A fitted model's guesses for materials that may not exist

1. Ca2Pt4Sn3 (space group Cmce): ML-DFT (r2SCAN) α_V/3 at 300 K 13.9 ppm/°C
2. Zr2Sc6SbP3 (space group P-42m): ML-DFT (r2SCAN) α_V/3 at 300 K 10.3 ppm/°C
3. Co3ReSbRh2 (space group P4mm): ML-DFT (r2SCAN) α_V/3 at 300 K 10.4 ppm/°C
4. Te2SO3 (space group R-3m): ML-r²SCAN, quasi-harmonic to first order r²SCAN orientation-averaged coefficient of linear thermal expansion at 300 K 22.3 ppm/°C
5. Y2Mg2GaPd (space group F-43m): ML-DFT (r2SCAN) α_V/3 at 300 K 14.5 ppm/°C
6. ScGaSiO5 (space group P21/c): ML-DFT (r2SCAN) α_V/3 at 300 K 4.0 ppm/°C
7. VCuGe2 (space group P4/nmm): ML-DFT (r2SCAN) α_V/3 at 300 K 13.2 ppm/°C
8. V3C (space group Pnnm): ML-DFT (r2SCAN) α_V/3 at 300 K 5.6 ppm/°C
9. CaNi2N2 (space group P-3m1): ML-r²SCAN, quasi-harmonic to first order r²SCAN orientation-averaged coefficient of linear thermal expansion at 300 K 10.4 ppm/°C
10. Cu4PdGa2 (space group R-3m): ML-r²SCAN, quasi-harmonic to first order r²SCAN orientation-averaged coefficient of linear thermal expansion at 300 K 18.0 ppm/°C
11. BaZnGe (space group P63/mmc): ML-DFT (r2SCAN) α_V/3 at 300 K 14.9 ppm/°C
12. Ni12Au2HgSn5 (space group Fmm2): ML-DFT (r2SCAN) α_V/3 at 300 K 15.2 ppm/°C